Estimated by a model fitted to DFT

Si, complex of an interstitial cobalt atom and an interstitial nickel atom | ML-estimated HSE06 hybrid DFT | pairing energy (energy released on pairing) for neutral pair from neutral constituents 0.18 eV
monoclinic HfO2, complex of an interstitial lithium atom and an interstitial lithium atom | estimated HSE06 hybrid DFT | pairing energy (energy released on pairing) for (Li_i–Li_i)[0] formed from Li_i[-] + Li_i[+] 0.75 eV
α-quartz SiO2 (space group P3221), Na on Si's site next to a vacancy of O | ML-estimated HSE06 hybrid DFT | pairing energy (energy released on pairing) for n-type limit, EF = Ec 1.17 eV
monoclinic ZrHfO4 (space group Pc), complex of a beryllium dopant on a zirconium site and a native oxygen interstitial, long-range-ordered alloy | ML-estimated HSE06 hybrid DFT | pairing energy (energy released on pairing) for (Be_Zr–O_i)[+] formed from Be_Zr[+] + O_i[0] 2.06 eV
2H-MoS2, complex of a phosphorus dopant on a sulfur site and an interstitial chlorine atom | estimated HSE06 hybrid DFT | pairing energy (energy released on pairing) for p-type limit, EF = Ev 1.1 eV
4H-SiC (space group P63mc), complex of a silicon-on-carbon antisite and a strontium dopant on a carbon site | ML-predicted HSE06 hybrid DFT | pairing energy (energy released on pairing) for p-type limit, EF = Ev 0.59 eV
InGaZnO4 (space group P2/m), Re on Ga's site next to interstitial H, an ordered alloy | ML-HSE06 hybrid DFT | pairing energy (energy released on pairing) for (Re_Ga–H_i)[4+] formed from Re_Ga[3+] + H_i[+] -0.87 eV
wurtzite GaN (space group P63mc), Ge on Ga's site next to interstitial Li | ML-HSE06 hybrid DFT | pairing energy (energy released on pairing) for (Ge_Ga–Li_i)[0] formed from Ge_Ga[+] + Li_i[+] + 2 e⁻ -0.47 eV
Ge, complex of silver at a substitutional site and silicon at a substitutional site | surrogate HSE06 hybrid DFT | pairing energy (energy released on pairing) for (Ag_Ge–Si_Ge)[0] formed from Ag_Ge[0] + Si_Ge[0] 0.03 eV
AlN, complex of a cadmium dopant on an aluminum site and a manganese dopant on an aluminum site | ML-HSE06 hybrid DFT | pairing energy (energy released on pairing) for (Cd_Al–Mn_Al)[0] formed from Cd_Al[-] + Mn_Al[+] 0.77 eV
m-ZrO2, complex of a molybdenum dopant on a zirconium site and an interstitial fluorine atom | estimated HSE06 hybrid DFT | pairing energy (energy released on pairing) for (Mo_Zr–F_i)[2+] formed from Mo_Zr[2+] + F_i[0] -0.04 eV
hexagonal BN, complex of a zinc dopant on a boron site and an interstitial cobalt atom | ML-estimated HSE06 hybrid DFT | pairing energy (energy released on pairing) for (Zn_B–Co_i)[+] formed from Zn_B[0] + Co_i[+] 2.58 eV
α-Al2O3, complex of a germanium dopant on an aluminum site and an interstitial fluorine atom | surrogate HSE06 hybrid DFT | pairing energy (energy released on pairing) for (Ge_Al–F_i)[+] formed from Ge_Al[+] + F_i[0] 0.02 eV
β-Si3N4, complex of a scandium dopant on a silicon site and a native nitrogen interstitial | ML-predicted HSE06 hybrid DFT | pairing energy (energy released on pairing) for (Sc_Si–N_i)[2+] formed from Sc_Si[0] + N_i[2+] 1.74 eV